Machine-learning estimates, not calculations

According to ML-r2SCAN meta-GGA, migration of the Pt interstitial in cadmium telluride (CdTe) (q = 0) has a migration barrier of 0.59 eV.